Predictions of a model fitted to DFT for real and hypothetical materials (not first-principles results):

Formula; Symmetry; Theory; Mean electron effective mass [m_e]
cubic CdSc2O4 (cadmium scandium oxide); Fd-3m, no. 227; ML-r²SCAN; 0.5
monoclinic K2Mg4Cd3Hg2F20; P21/c, no. 14; ML-r²SCAN; 0.7